ML-r²SCAN+rVV10 with HSE06 band edges predicts that ML WSSe (S side down) in contact with HfSiS (remark: this method failed a lab check) has an n-type barrier height of 0.79 eV.
ML-r²SCAN+rVV10 with HSE06 band edges gives monolayer HfSe2 on CoSi2(110) (remark: this method failed a lab check) an n-type barrier height of 0.30 eV.
ML-r²SCAN+rVV10 with HSE06 band edges gives ML GeS in contact with ZrN(100) (remark: this method failed a lab check) an n-type barrier height of 0.38 eV.
ML-r²SCAN+rVV10 with HSE06 band edges predicts that ML HfSe<sub>2</sub> in contact with Ir(111) (remark: this method failed a lab check) has an n-type barrier height of 0.43 eV.
ML-r²SCAN+rVV10 with HSE06 band edges predicts that ML antimonene in contact with Pt(111) (remark: this method failed a lab check) has an n-type barrier height of 0.98 eV.
ML-r²SCAN+rVV10 with HSE06 band edges predicts that ML Sb<sub>2</sub>Te<sub>3</sub> in contact with Co(10-10) (remark: this method failed a lab check) has an n-type barrier height of -0.26 eV.
ML-r²SCAN+rVV10 with HSE06 band edges gives ML MoSSe (Se side down) in contact with TiSe<sub>2</sub> (remark: this method failed a lab check) an n-type barrier height of 1.67 eV.
ML-r²SCAN+rVV10 with HSE06 band edges gives ML WSSe (Se side down) in contact with HfSiS (remark: this method failed a lab check) an n-type barrier height of 1.48 eV.
ML-r²SCAN+rVV10 with HSE06 band edges predicts that ML phosphorene in contact with Co(10-10) (remark: this method failed a lab check) has an n-type barrier height of 0.61 eV.
ML-r²SCAN+rVV10 with HSE06 band edges predicts that ML Sb<sub>2</sub>Te<sub>3</sub> in contact with Mg(0001) (remark: this method failed a lab check) has an n-type barrier height of -0.42 eV.
ML-r²SCAN+rVV10 with HSE06 band edges predicts that ML Bi<sub>2</sub>Se<sub>3</sub> in contact with Cd(0001) (remark: this method failed a lab check) has an n-type barrier height of -0.87 eV.
ML-r²SCAN+rVV10 with HSE06 band edges predicts that monolayer phosphorene on PdBi2 (remark: this method failed a lab check) has an n-type barrier height of 0.33 eV.
ML-r²SCAN+rVV10 with HSE06 band edges gives ML PdS<sub>2</sub> in contact with Ir(100) (remark: this method failed a lab check) an n-type barrier height of 0.75 eV.
ML-r²SCAN+rVV10 with HSE06 band edges gives ML ZrNCl in contact with ZrC(100) (remark: this method failed a lab check) an n-type barrier height of 0.05 eV.
ML-r²SCAN+rVV10 with HSE06 band edges predicts that ML ZrS<sub>2</sub> in contact with Sn(100) (remark: this method failed a lab check) has an n-type barrier height of 0.32 eV.
ML-r²SCAN+rVV10 with HSE06 band edges predicts that ML ZrSe<sub>2</sub> in contact with Os(0001) (remark: this method failed a lab check) has an n-type barrier height of 0.39 eV.
ML-r²SCAN+rVV10 with HSE06 band edges predicts that monolayer MoTe2 on TiSe2 (remark: this method failed a lab check) has an n-type barrier height of 1.38 eV.
ML-r²SCAN+rVV10 with HSE06 band edges gives ML PtSe<sub>2</sub> in contact with Zn(10-10) (remark: this method failed a lab check) an n-type barrier height of 0.74 eV.
ML-r²SCAN+rVV10 with HSE06 band edges gives monolayer GaS on Ag(110) (remark: this method failed a lab check) an n-type barrier height of 0.39 eV.
ML-r²SCAN+rVV10 with HSE06 band edges predicts that ML WSi<sub>2</sub>N<sub>4</sub> in contact with Ag(100) (remark: this method failed a lab check) has an n-type barrier height of 0.61 eV.
ML-r²SCAN+rVV10 with HSE06 band edges predicts that monolayer ZrNCl on Pt(100) (remark: this method failed a lab check) has an n-type barrier height of 0.51 eV.
ML-r²SCAN+rVV10 with HSE06 band edges gives ML antimonene in contact with Ag(111) (remark: this method failed a lab check) an n-type barrier height of 0.59 eV.
ML-r²SCAN+rVV10 with HSE06 band edges predicts that ML GeS in contact with Pt(110) (remark: this method failed a lab check) has an n-type barrier height of 1.02 eV.